# Surrogate-model predictions for possibly hypothetical materials

When monoclinic RaCaMgGe2O7 (P21, monoclinic) is calculated with ML-r2SCAN + spin-orbit coupling, the conduction spin splitting is 0.0 meV. We ran ML-r2SCAN on tetragonal AgIr5P (P4/mmm, tetragonal) and found that its reflectance (650 nm) is 66.7 %. We ran ML-r2SCAN with HSE06 band edges on Au2Pb/ZnO(0001) (remark: this method failed a lab check) and found that its hole barrier is 2.74 eV. We ran ML-r2SCAN on monoclinic Sr3Au2Zr7 (P2/m, monoclinic) and found that its formation energy with spin-orbit coupling is -0.15 eV/atom. When triclinic Na2K8U11W2O44 (P-1, triclinic) is calculated with ML-r2SCAN shifted to the HSE06 gap, the onset of direct absorption at 1 per μm is 3.83 eV. We ran ML-r2SCAN on monoclinic MgNiS3 (C2/c, monoclinic) and found that its Young's modulus is 88 GPa. When Ba5Se4Te (Immm) is calculated with ML-r2SCAN+rVV10, the isochoric specific heat at 298 K is 0.217 J/(g K). When HfZrNi4Al2 (P4/mmm) is calculated with ML-r2SCAN, the reflectance (450 nm) is 45.2 %. We ran ML-r2SCAN on cubic Ba6Co7Ga16 (Fm-3m, cubic) and found that its log moment slope with log volume is 1.82. We ran ML-r2SCAN on rhombohedral Ba2Pt6PbGa (R-3m, rhombohedral) and found that its interband ε2 (2 eV) is 18.5. We ran ML-r2SCAN+rVV10 on In2FeTeAuSe3 (P21) and found that its electron density of states mass is 5.1 m_e. We ran ML-HSE06 on GaMoO4 (I41md) and found that its birefringence is 0.084.